monoclinic YTl2FeP2S8 (Cc) | ML-r2SCAN+rVV10 | cohesive energy including spin-orbit coupling: 3.92 eV atom⁻¹
monoclinic TiV2Pd3C (P2_1/m) | ML-r2SCAN+rVV10 | cohesive energy including spin-orbit coupling: 5.52 eV atom⁻¹
cubic Hf18Co3Ni3Sb7 (Fd-3m) | ML-r²SCAN | cohesive energy including spin-orbit coupling: 5.50 eV atom⁻¹
tetragonal LaZrAu2 (I-42d) | ML-r²SCAN | cohesive energy including spin-orbit coupling: 4.82 eV atom⁻¹